These calculated values have been blurred a little, so none is exact

alpha-Al2O3 (space group R-3c), Zn on Al's site next to interstitial H by approximate HSE06 => transition level above valence band (0/-2) 6.09 eV
hexagonal GaN, Cd–Li complex (Cd_Ga–Li_i) by approximate HSE06 => binding energy (positive if they attract) (between neutral defects) 3.05 eV
rocksalt TaC, vacancy-mediated Ti diffusion on the Ta sublattice by approximate r²SCAN (remark: The lowest form has the vacancy as far from the guest as the definition allows, so they may repel, and be kept together only by the definition) => migration barrier (in all three dimensions) 5.13 eV
bixbyite Y2O3, Ca–vacancy complex (Ca_Y–V_Y) by approximate HSE06 => binding energy (positive if they attract) (Ca_Y(-1) + v_Y(-2) → Ca_Y–v_Y(-3)) -0.27 eV
HfO2 (space group Pca21), N on O's site next to Si on Hf's site by approximate HSE06 (remark: N_O–Si_Hf(+5) has rearranged away from the named sites; N_O–Si_Hf(+5) may not be converged; N_O–Si_Hf(+4) has rearranged away from the named sites) => transition level above valence band (+5/+4) 1.52 eV
h-BN (space group P63/mmc), Al–O complex (Al_B–O_N) by approximate HSE06 => binding energy (positive if they attract) (between neutral defects) 1.86 eV
zincblende GaP (space group F-43m), O–vacancy complex (O_P–V_Ga) by approximate HSE06 (remark: v_Ga can rearrange into a lower defect) => binding energy (positive if they attract) (O_P(+1) + v_Ga(-2) → O_P–v_Ga(-1)) 2.07 eV
diamond-cubic Ge (space group Fd-3m), Si on Ge's site next to a vacancy of Ge by approximate HSE06 => binding energy (positive if they attract) (Si_Ge(0) + v_Ge(-1) → Si_Ge–v_Ge(-1)) -0.23 eV
diamond cubic Si (space group Fd-3m), Zn on Si's site next to interstitial F by approximate HSE06 => binding energy (positive if they attract) (Zn_Si(0) + F_i(+1) → Zn_Si–F_i(+1)) 1.34 eV
α-quartz SiO2 (space group P3221), B–C complex (B_Si–C_Si) by approximate HSE06 (remark: the host may rearrange around B_Si–C_Si(+1)) => binding energy (positive if they attract) (Fermi level at the valence band's top) 0.89 eV
4H-SiC (space group P63mc), B on C's site next to a vacancy of C by approximate HSE06 => binding energy (positive if they attract) (B_C(-1) + v_C(0) → B_C–v_C(-1)) 0.69 eV
AlN (space group P63mc), C migration by the interstitial mechanism, wurtzite, charge -2 by approximate HSE06 (remark: In r2SCAN a form with the displaced host atom further from the guest, or the host further rearranged, lies up to 0.1 eV below the lowest compact form) => migration barrier (in all three dimensions) 2 eV
cubic BAs (space group F-43m), vacancy of As next to a vacancy of B by approximate HSE06 (remark: v_As–v_B can rearrange into a lower defect; v_As(0) can rearrange into a lower defect) => binding energy (positive if they attract) (between neutral defects) 2.78 eV
cubic Sc2O3, Mg–N complex (Mg_Sc–N_O) by approximate HSE06 => transition level above valence band (+2/+1) 1.56 eV
ordered Hf0.5Zr0.5O2 (space group Pc), Ta–vacancy complex (Ta_Hf–V_O), an ordered alloy by approximate HSE06 (remark: some electrons of Ta_Hf(-3) may be the host's own) => binding energy (positive if they attract) (Ta_Hf(-3) + v_O(0) → Ta_Hf–v_O(-3)) 0.8 eV
monoclinic ZrO2 (space group P21/c), Cl–O complex (Cl_O–O_i) by approximate HSE06 => transition level above valence band (+1/-1) 1.78 eV
Ti (space group P63/mmc), Nb migration by the vacancy mechanism, hcp, on Ti's site, paired with a vacancy of Ti by approximate r²SCAN => migration barrier (within the (0 0 1) plane) 0.6 eV
zincblende Si0.5Ge0.5, B–Ga complex (B_Ge–Ga_Si), an ordered alloy by approximate HSE06 => binding energy (positive if they attract) (B_Ge(-1) + Ga_Si(-1) → B_Ge–Ga_Si(-2)) -0.65 eV
ordered zincblende In0.5Ga0.5As, interstitial B diffusion, q=+1 by approximate r²SCAN => migration barrier (within the (0 0 1) plane) 1.04 eV
InGaZnO4 (space group P2/m), Li on Zn's site next to W on In's site, an ordered alloy by approximate HSE06 => binding energy (positive if they attract) (Fermi level at the conduction band's bottom) 0.66 eV
monoclinic Ga2O3, N–vacancy complex (N_O–V_O) by approximate HSE06 => transition level above valence band (+1/-1) 3.18 eV
zincblende GaAs, vacancy-mediated P diffusion on the As sublattice, q=-1 by approximate r²SCAN => migration barrier (in all three dimensions) 2.48 eV
rocksalt MgO, vacancy on the O sublattice by approximate HSE06 => transition level above valence band (+2/+1) 2.85 eV
zircon-type ZrSiO4, La–N complex (La_Zr–N_O) by approximate HSE06 => binding energy (positive if they attract) (between neutral defects) 1.16 eV